Approximate values from a learned model for materials that may not exist

With an ML model of a dielectric-dependent hybrid+SOC, we obtain for β-Al0.25In0.25Ga1.5O3/β-AlIn0.25Ga0.75O3 on β-Al1.5In0.25Ga0.25O3(010) (remark: this method failed a lab check) a conduction band offset ΔE_c (positive if lower in β-Al₀.₂₅In₀.₂₅Ga₁.₅O₃) of 0.7 eV.

With ML-r2SCAN with hybrid band edges, we obtain for a-Sc₀.₇Y₀.₃O₁.₅/GaN (remark: a learned potential made the glass; this method failed a lab check) a conduction band offset ΔE_c (positive if lower in GaN) of 1.6 eV.

With ML-DFT-r2SCAN, we obtain for Ca7 O10 Zn3 [Pmmn, #59] an ion-clamped dielectric constant (r²SCAN) of 3.8.

With ML-DFT-r2SCAN, we obtain for Y in Al at 700 K a ΔG_seg (bulk → GB) of -0.9 eV.

With ML-r2SCAN+rVV10, we obtain for the TaSe₂ homobilayer (remark: this method failed a lab check) a W_sep of 0.36 J/m2.

With ML-DFT-r2SCAN, we obtain for B4 Li2 Mg1 O12 Sr4 [P1, #1] an electron effective mass m* of 0.6 m_0.

With ML-HSE06+SOC, we obtain for the junction between In₀.₄₃₇₅Al₀.₅₆₂₅As₀.₃₇₅P₀.₆₂₅ and In₀.₄₃₇₅Ga₀.₅₆₂₅As₀.₈₁₂₅P₀.₁₈₇₅ (substrate: GaAs(001)) (remark: this method failed a lab check) a conduction band offset ΔE_c (positive if lower in In₀.₄₃₇₅Al₀.₅₆₂₅As₀.₃₇₅P₀.₆₂₅) of -0.4 eV.

Calculations on GdVO₄ (110) grown on CaSb₂O₆ (101̄1) with ML-r2SCAN+rVV10 (remark: this method failed a lab check) yield an ideal work of separation of 1.3 J/m2.

With ML-r2SCAN+rVV10, we obtain for S5 Sr6 [C2/m, #12] an estimated band gap E_g of 0.0 eV.

With ML-DFT-r2SCAN, we obtain for Ge1 Nb1 [Pmma, #51] a bulk modulus of 159 GPa.

With ML-r2SCAN+rVV10, we obtain for Bi2 Cs1 Na3 Zn1 [P6₃/mmc, #194] an electron effective mass m* of 0.13 m_0.

With ML-DFT (LDA), we obtain for Al2 Mg9 V1 (100) [Cmcm, #63] a work function of 3.8 eV.

With ML-DFT-r2SCAN, we obtain for a Cr/a-HfSiO₄ gate stack (remark: a learned potential made the glass) a W_sep (unrelaxed) of 1.9 J/m2.

With ML-DFT-r2SCAN, we obtain for a-In₂O₃–ZnO–Ga₂O₃ (50 mol% In₂O₃, 43.8 mol% ZnO, 6.2 mol% Ga₂O₃) (remark: a learned potential made the glass) a static k value of 15.

With ML-r2SCAN+rVV10 with HSE06 band edges, we obtain for Pb (111)/wurtzite-type ZnO (101̄0) an n-type Schottky barrier height of 0.0 eV.

With ML-DFT-HSE06, we obtain for Sm2Ge3O9 [Pnma] (remark: 4f levels left out) an estimated band gap E_g of 4.7 eV.